# A fitted model's guesses for possibly hypothetical materials (not simulated directly)

Within ML-DFT-r2SCAN, CaMg(ZrO3)2 (R-3) is found to have a static dielectric constant of 16.1. Within ML-r2SCAN+rVV10, the (W_S + S_W) defect complex in monoclinic Ti2W3S10 (Cc) (charge: 0) is found to have an energy to exchange two nearby atoms of 8.64 eV. Within ML-DFT-r2SCAN, a solid solution of sodium in silver at a temperature of 850 K is found to have a free energy of segregation to grain boundaries of -0.23 eV. Within ML-DFT-r2SCAN, the (2-1-13) rhombohedral Y3Cu4 surface (R-3) is found to have an adsorption energy of O by r2SCAN of -3.13 eV. An interstitial H atom in orthorhombic Rb2AgNbSe4 (Fddd) was studied in ML-r2SCAN+rVV10 with HSE06 band edges (remark: further charges may be stable), where its transition level above valence band (0/-1) equals 1.78 eV. triclinic Rh5Bi8 (P-1) was studied in ML-DFT-r2SCAN, where its bulk modulus equals 71 GPa. a-Ta2O5-Al2O3-Nb2O5 (18 mol% Al2O3 and 11 mol% Nb2O5, balance Ta2O5) was studied in ML-DFT-r2SCAN (remark: a learned potential made the glass), where its static dielectric constant equals 16.1. Within ML-DFT-r2SCAN, tetragonal Rb2PbTi2O6 (I4/mmm) is found to have a shear modulus of 32.5 GPa. Within an ML model of a dielectric-dependent hybrid+SOC, the junction between β-Al0.25In0.5Ga1.25O3 and β-Ga0.5Al1.5O3 grown on β-Ga2O3(010) (remark: this method failed a lab check) is found to have an electron barrier from the first layer into the second of 1.77 eV. Within ML-DFT-r2SCAN, orthorhombic Na5Sr2CuC8 (Cccm) is found to have an electronic permittivity by r2SCAN of 4.49. Within ML-r2SCAN+rVV10, a-Si0.51Y0.25La0.18Zr0.06OxNy (N/(N+O) = 0.4) (remark: a learned potential made the glass) is found to have a density of 4.43 g/cm³. Within ML-DFT-r2SCAN, orthorhombic TaAl4Ga8Cu12Bi (C222) is found to have a shear modulus of 53 GPa.